Estimates, from a fitted model

# ML-estimated band gap [electronvolts]; ML-estimated bulk modulus K [GPa]
AlNi2SbO6: 3.3, 204
Sb1.8Sm0.2Te3 [R-3m]: 0.28, 37.6
Cd0.97Hg0.03Te: 1.3, 40.7
IrCoLa2S6: 0.65, 85
P1.96Ge0.04Pt: 0.66, 234
Hg3Cs2Te4: 1.8, 19.2
Ge0.8Si0.2Te2: 0.47, 22.8
NaGa2SbAs2S9: 2.2, 23.1
kesterite Ag2ZnGeSe4: 1.6, 51
Cd4Rb10Ge4O17: 3.6, 49.6
AgKC2O2Br2: 3.8, 12.3
LiP3O8 [Ibam]: 8.1, 40.9
GaMg2ScS5 [Cmc2_1]: 3.0, 65
Na0.61Tl0.39AsSe2 [Cc]: 1.7, 20.3
MgLaPO: 2.1, 82
AgY3SiSe7: 2.1, 62